# Values estimated by a neural network for known or invented materials

Formula; Space group; Case; Functional; Remark; Acceptor ionization energy (0/1−) [eV]
ZnSnP2; I-42d; Li on Zn's site; ML-HSE06; further charges may be stable; 0.02
SrAsF5; Pbcm; As vacancy; ML-r²SCAN with HSE06 band edges; further charges may be stable; 2.34
Bi4Mg5Ba; P-3m1; Ag on the Mg site; ML-HSE06; further charges may be stable; 0.00
ZnCu2SiO4; Pmn2_1; Ni on the Cu site; ML-r²SCAN with HSE06 band edges; further charges may be stable; 2.23
Mg5(AlO3)3F; Pnma; F vacancy; ML-HSE06; further charges may be stable; 5.42
BaTe; Fm-3m; N on Te's site; ML-DD-RSH-CAM; further charges may be stable; 1.89
CsBF4; Pnma; S on F's site; ML-r²SCAN with HSE06 band edges; further charges may be stable; 5.89
ScCuSrSe3; P2_1/m; Li on the Sr site; ML-r²SCAN with HSE06 band edges; further charges may be stable; 0.05